{"formula": "Ba2Sr4Ca3", "sg": "P-62m", "case": "(11-21) surface", "xc": "ML-r2SCAN", "specific surface energy [J/m2]": 0.40}
{"formula": "orthorhombic Sr₂ScGaO₅", "case": "N-for-O substitution (N_O)", "xc": "an ML model of the study of a defect (r2SCAN+rVV10, against HSE06's band edges)", "remark": "further charges may be stable", "defect formation energy at mid-gap under the most favorable growth conditions [eV]": 1.58}
{"formula": "tetragonal Ac₂CoIn₈", "sg": "P4/mmm", "xc": "ML-r2SCAN", "remark": "without LO-TO splitting", "highest optical phonon frequency at Γ [1/cm]": 172}
{"formula": "orthorhombic Sr₃IP₃", "sg": "Pnma", "xc": "ML-r2SCAN+rVV10", "m_h* [m_0]": 1.13}
{"formula": "monoclinic La₁₂AgNb₃O₂₈", "sg": "P2", "xc": "ML-HSE06", "estimated energy gap [eV]": 1.78}
{"formula": "monoclinic Sr₃Al₂N₄", "sg": "C2/m", "case": "at 300 K", "xc": "ML-r2SCAN", "lattice thermal conductivity without isotope scattering [W m-1 K-1]": 7.1}
{"formula": "orthorhombic Dy₇BeCo₇Pd₂Pb₇", "sg": "Imm2", "xc": "ML-r2SCAN", "shear modulus μ [GPa]": 44.8}
{"formula": "hexagonal La₂Rh₃C₂", "sg": "P6₃/mmc", "case": "Rh and C on each other's sites, charge: 0", "xc": "ML-r2SCAN", "antisite pair formation energy (nearby sites) [eV]": 1.93}
{"formula": "Pnma BaCO3(001) on R-3m NaTmS2(10-14)", "xc": "ML-r2SCAN+rVV10 with HSE06 band edges", "remark": "4f levels left out", "hole barrier from BaCO₃ into NaTmS₂ [eV]": -2.06}
{"formula": "monoclinic MgBi₂O₄", "sg": "C2/m", "case": "Mg self-interstitial (Mgᵢ)", "xc": "ML-r2SCAN with HSE06 band edges", "remark": "further charges may be stable", "(1+/0) level relative to the valence band maximum [eV]": 2.91}
{"formula": "orthorhombic MnCd₂", "sg": "Pmn2₁", "case": "neutral Cd vacancy (V_Cd), Cd-rich", "xc": "ML-r2SCAN+rVV10", "E_f [eV]": 0.84}
{"formula": "film of trigonal Ta₂C (0001) on rhombohedral B₆As (01-12)", "xc": "ML-r2SCAN+rVV10 with HSE06 band edges", "remark": "this method failed a lab check", "Schottky barrier to the conduction band [eV]": 1.18}